ML-r²SCAN+rVV10 gives 1L-WS2 on a PdBi2 electrode an ideal work of separation (unrelaxed) of 0.3 J m-2.
ML-HSE06 predicts that trigonal SrTlNaF6 in P312, #149 has a predicted energy band gap of 5.8 eV.
ML-r²SCAN with HSE06 band edges gives an iridium-site vacancy in monoclinic Ti2Ir2AlAs in Pm, #6 (remark: further charges may be stable) an acceptor ionization energy (0/1-) of 1.1 eV.
ML-r2SCAN predicts that monoclinic Y4Hf3GeN9 in C2/m, #12 has a bulk elastic modulus of 185 GPa.
ML-r2SCAN predicts that orthorhombic La4Zn8Ga3Ge3Pd2 in Amm2, #38 has a shear modulus of elasticity of 47 GPa.
ML-HSE06 with spin–orbit coupling predicts that Al0.0625Ga0.9375Sb/InAs0.9375P0.0625 on GaAs(001) (remark: this method failed a lab check) has a CBO (second layer − the first layer) of -0.7 eV.
ML-r²SCAN+rVV10 predicts that Ge2As2S7 in Pc (temperature: 300) has an average LTC at 300 K excluding isotope scattering, from r2SCAN Boltzmann transport calculations of 1.1 W/m-K.
ML-r²SCAN+rVV10 with HSE06 band edges gives 1L-arsenene on a W(111) electrode (remark: this method failed a lab check) an n-type SBH of 1.2 eV.
ML-r²SCAN+D3 predicts that a-Te0.44Ge0.34Si0.12Se0.07Ga0.03 (remark: a learned potential made the glass) has a predicted bandgap without tail states of 1.1 eV.
ML-r2SCAN predicts that largely disordered Lu3Zr on ZrO2 (remark: a learned potential made the glass) has a work of separation W_sep without relaxation of 5.3 J m-2.
ML-r²SCAN+rVV10 on a learned potential's paths gives vacancy-mediated selenium self-diffusion in trigonal VSe2 (vanadium diselenide) in P-3m1, #164 (path: the easiest) a migration energy of 1.1 eV.
ML-r²SCAN, quasi-harmonic to first order predicts that cubic Lu3InC in Pm-3m, #221 has a r²SCAN orientation-averaged coefficient of linear thermal expansion at 300 K of 8 ppm/°C.